yeah GaZnTlSe4 has an ML-estimated band-gap energy of 2.06 eV
- CdTm2O4: ML-estimated band-gap energy ~ 3.4 eV